Machine-learning estimates, not calculations

SrHg(111) [Pm3̄m]/Nb₅Si₃(101) [I4/mcm] interface; ML-r²SCAN+rVV10; work of separation 2.1 J/m²
P4/mmm MnAl(201) on Im-3m Ta(100); ML-r²SCAN+rVV10; work of separation 3.9 J/m²
PrMg(100) [Pm3̄m]/IrGe(011) [Pnma] interface; ML-r²SCAN+rVV10; work of separation 3.4 J/m²
Cs₂PtC₂(101̄0) [P3̄m1]/NiSi₃P₄(101) [I4̄2m] interface; ML-r²SCAN+rVV10; work of separation 0.7 J/m²
YF₃(010) [Pnma]/KHgF₃(110) [Pm3̄m] interface; ML-r²SCAN+rVV10; work of separation 1.1 J/m²
Ta(110) [Im3̄m]/LaRu₂(100) [Fd3̄m] interface; ML-r²SCAN+rVV10; work of separation 4.2 J/m²
R-3m PtCoO2(0001) on P-6m2 WN(10-10); ML-r²SCAN+rVV10; work of separation 3.9 J/m²
ThRh₃(110) [Pm3̄m]/IrAs₃(110) [Im3̄] interface; ML-r²SCAN+rVV10 (remark: this method failed a lab check: work of separation); work of separation 3.8 J/m²
ZrC(100) [Fm3̄m]/PbSe(100) [Fm3̄m] interface; ML-r²SCAN+rVV10 (remark: this method failed a lab check: work of separation); work of separation 0.7 J/m²
Fm-3m NaBr(110) on Fm-3m SrS(100); ML-r²SCAN+rVV10; work of separation 0.4 J/m²
I41md TaAs(001) on P63/mcm Ta5N6(10-10); ML-r²SCAN+rVV10; work of separation 4 J/m²
V₂C(010) [Pbcn]/SmRh(110) [Pm3̄m] interface; ML-r²SCAN+rVV10; work of separation 3.5 J/m²
Ti₂AlN(0001) [P6₃/mmc]/Th(110) [Fm3̄m] interface; ML-r²SCAN+rVV10; work of separation 3 J/m²
Co(110) [Fm3̄m]/LaOS(201) [Cmce] interface; ML-r²SCAN+rVV10 (remark: this method failed a lab check: work of separation); work of separation 1.8 J/m²
Pm-3m SmRh(110) on Pm-3m YZn(111); ML-r²SCAN+rVV10; work of separation 2.6 J/m²
P63/mmc WB2(0001) on Fm-3m ZrO2(110); ML-r²SCAN+rVV10 (remark: this method failed a lab check: work of separation); work of separation 2.2 J/m²